Estimates for ideal, clean interfaces

According to ML-predicted r2SCAN+rVV10, the CuZn(110)/ZrO2(210) (polar orthorhombic hafnia type) interface (remark: this method failed a lab check: a work of adhesion's change between two substrates) has an interfacial work of separation of 0.99 J/m².
According to ML-predicted r2SCAN+rVV10, P6/mmm YSi2(11-20) on I4/mmm Sr4P2O(001) (remark: this method failed a lab check: work of separation) has an interfacial work of separation of 0.73 J/m².
At the ML-predicted r2SCAN+rVV10 level, YCu5(10-10)/ZrN(100) shows an interfacial work of separation of 2.36 J/m².
At the ML-predicted r2SCAN+rVV10 level, P42/n Nb3Si(110) on P6/mmm TiB2(10-11) shows an interfacial work of separation of 4.57 J/m².
At the ML-predicted r2SCAN+rVV10 level, the Cr(110)/CuAl2-type Ta2B(101) interface (remark: this method has passed no lab check, and failed one on pairs that react) shows an interfacial work of separation of 4.33 J/m².
At the ML-predicted r2SCAN+rVV10 level, Ta(110)/FeSe2(101) (remark: this method failed a lab check: work of separation) shows an interfacial work of separation of 3.2 J/m².
According to ML-predicted r2SCAN+rVV10, TiSe2(0001)/LaMg2(111) has an interfacial work of separation of 2.03 J/m².
At the ML-predicted r2SCAN+rVV10 level, Hf(0001)/AcH2(111) shows an interfacial work of separation of 2.09 J/m².